Surrogate-model predictions

- bulk hexagonal BN, Ge_B-Si_B pair: estimated HSE06 binding energy for all-neutral constituents 1.41 eV